Surrogate-model predictions for known or invented materials (not calculations).

| Crystal | Symmetry | Theory | Remark | Highest zone-center phonon frequency [cm⁻¹] |
|---|---|---|---|---|
| strontium fluoroberyllate (SrBeF₄) | No. 63 | ML-r2SCAN meta-GGA | without LO-TO splitting | 907 |
| Zn₃Zr₅ | No. 193 | ML-r2SCAN meta-GGA | without LO-TO splitting | 228 |
| CsRhCdH6 | P312 | ML-r2SCAN meta-GGA | without LO-TO splitting | 1908 |
| CrTiMoO6 | P42nm | ML-r2SCAN meta-GGA | without LO-TO splitting | 799 |
| Nd3SiN3 | P4/nmm | ML-r2SCAN meta-GGA | without LO-TO splitting | 709 |
| CaIn₂Te₄ | No. 66 | ML-r2SCAN+rVV10 | without LO-TO splitting | 202 |
| Co₂O₄Sr | No. 59 | ML-r2SCAN+U | without LO-TO splitting | 659 |
| O₄PPbRb | No. 11 | ML-r2SCAN meta-GGA | without LO-TO splitting | 1076 |
| Ba₇Fe₂NaO₂₄Ti₃V₃ | No. 160 | ML-PBEsol+U | without LO-TO splitting | 883 |
| F₆MoTlZn | No. 149 | ML-r2SCAN+U | without LO-TO splitting | 488 |
| As₆Ca₃In₉P₅ | No. 119 | ML-r2SCAN+rVV10 | without LO-TO splitting | 333 |
| BiCuNiO₄ | No. 189 | ML-r2SCAN+U | without LO-TO splitting | 587 |
| CsF₄W | No. 85 | ML-r2SCAN+U | without LO-TO splitting | 585 |
| Hf3MgMoO8 | Cc | ML-r2SCAN meta-GGA | without LO-TO splitting | 730 |
| CoInP₂ | No. 129 | ML-r2SCAN meta-GGA | without LO-TO splitting | 397 |
| Cr₂Mn₂O₅ | No. 46 | ML-r2SCAN+U | without LO-TO splitting | 679 |
| Ba₃Ca₅Sr | No. 193 | ML-r2SCAN meta-GGA | without LO-TO splitting | 161 |
| CMn₂ | No. 164 | ML-r2SCAN meta-GGA | without LO-TO splitting | 611 |
| BeB2O4 | I-42d | ML-r2SCAN meta-GGA | without LO-TO splitting | 1128 |
| Ni3(IO4)2·8H2O | C2/m | ML-r2SCAN+U+rVV10 | without LO-TO splitting | 3736 |
| GdO₈Rb₃V₂ | No. 164 | ML-r2SCAN meta-GGA | without LO-TO splitting | 950 |
| PbPtS₃Se | No. 12 | ML-r2SCAN+rVV10 | without LO-TO splitting | 335 |
| HfLa₂O₆Zn | No. 148 | ML-r2SCAN+U | without LO-TO splitting | 698 |
| Li2Ni2O(SeO4)2 | P42 | ML-r2SCAN meta-GGA | without LO-TO splitting | 916 |